Task: estimate the ML-DFT-r2SCAN result for CaZnAl in P63mc.
Answer: cohesive energy per atom 2.70 eV atom⁻¹

Q: What does ML-DFT-r2SCAN give for La2FeCu4Ag3 in P-4m2?
A: The cohesive energy per atom is 3.71 eV atom⁻¹.

Q: What does ML-DFT-r2SCAN give for YHo3Co4 in P3m1?
A: The cohesive energy per atom is 4.60 eV atom⁻¹.

Task: estimate the ML-DFT-r2SCAN result for SrGdZnPO6 in Cmcm.
Answer: cohesive energy per atom 5.64 eV atom⁻¹

Q: What does ML-DFT-r2SCAN give for La3Mg3ScTi3Al4 in R3m?
A: The cohesive energy per atom is 3.80 eV atom⁻¹.

Q: What does ML-DFT-r2SCAN give for YIrSi3 in I4mm?
A: The cohesive energy per atom is 5.87 eV atom⁻¹.

Q: What does ML-DFT-r2SCAN give for Tb3Mn18Zn3Ni4Ge19 in P6/mmm?
A: The cohesive energy per atom is 3.88 eV atom⁻¹.

Q: What does ML-DFT-r2SCAN give for LuMoN3 in C2/c?
A: The cohesive energy per atom is 5.99 eV atom⁻¹.

Q: What does ML-r2SCAN+rVV10 give for La3Ti2ScO6 in C2/m?
A: The cohesive energy per atom is 6.69 eV atom⁻¹.

Q: What does ML-DFT-r2SCAN give for Sc2Mo4Si3C3 in C2/c?
A: The cohesive energy per atom is 6.09 eV atom⁻¹.

Task: estimate the ML-DFT-r2SCAN result for Hf2Co2Ir2SnAl in P-4m2.
Answer: cohesive energy per atom 6.18 eV atom⁻¹

Task: estimate the ML-DFT-r2SCAN result for Nb3Cu6BMo3Os in R-3m.
Answer: cohesive energy per atom 5.41 eV atom⁻¹